Surrogate-model predictions

According to ML-estimated r²SCAN+rVV10, P2₁/m TaSe₃(001) deposited on P4/mcc TaTe₄(100) has a work of separation per unit area of 0.3 J/m2.
At the ML-estimated r²SCAN+rVV10 level, Im3̄m Nb(110) deposited on F4̄3m GaAs(110) (remark: this method failed a lab check: work of separation) shows a work of separation per unit area of 2.5 J/m2.
According to ML-estimated r²SCAN+rVV10, Cmcm Ca3VN3(010) on P-3m1 Ba5Nb4O15(0001) has a work of separation per unit area of 1 J/m2.
At the ML-estimated r²SCAN+rVV10 level, Pm-3m TmAu(111) on P-62m TaN(10-10) shows a work of separation per unit area of 3.6 J/m2.